Estimates for ideal, clean interfaces

crystal  theory  remark  work of separation [J/m²]
tetragonal MnIr(110)/hexagonal MoP(0001) interface  ML-predicted r2SCAN+rVV10  -  4.95
orthorhombic SrSn(010)/orthorhombic HfSi(001) interface  ML-predicted r2SCAN+rVV10  -  1.09
rhombohedral RbErO2(10-14)/monoclinic HfSe3(10-1) interface  ML-predicted r2SCAN+rVV10  -  0.58
Cr(110) on LiYF4(112) (scheelite structure)  ML-predicted r2SCAN+rVV10  this method failed a lab check: a work of adhesion's change between two substrates  0.83
Im-3m Li(111) on P63/mmc GaS(0001)  ML-predicted r2SCAN+rVV10  this method failed a lab check: work of separation  0.68
TaN(10-10) [P-6m2]/tetragonal SrS2(112) interface  ML-predicted r2SCAN+rVV10  this method failed a lab check: work of separation  0.96
orthorhombic Bi2SiO5(110)/tetragonal CdZnTe2(100) [zincblende (110)] interface  ML-predicted r2SCAN+rVV10  -  0.36
orthorhombic GdScO3(001)/orthorhombic CaH2(011) interface  ML-predicted r2SCAN+rVV10  -  1.77
hexagonal TiSe(10-10)/cubic Nb(110) interface  ML-predicted r2SCAN+rVV10  -  2.58
cubic HfMo2(110)/tetragonal MnAl(201) interface  ML-predicted r2SCAN+rVV10  -  4.38
cubic C(111)/hexagonal Li3As(10-10) interface  ML-predicted r2SCAN+rVV10  -  1.6
rhombohedral GaF3(01-12)/monoclinic ScTaO4(010) interface  ML-predicted r2SCAN+rVV10  -  0.98
P4/nmm BaHfN2(001) on Fm-3m BaSe(100)  ML-predicted r2SCAN+rVV10  -  0.46
TaN(10-10) [P-6m2]/tetragonal FeF2(001) interface  ML-predicted r2SCAN+rVV10  this method failed a lab check: work of separation  1.19
cubic Nb3Ge(100)/orthorhombic Ni2Si(100) interface  ML-predicted r2SCAN+rVV10  -  4.68
cubic LaTe(100)/tetragonal Ti4O5(001) interface  ML-predicted r2SCAN+rVV10  -  1.42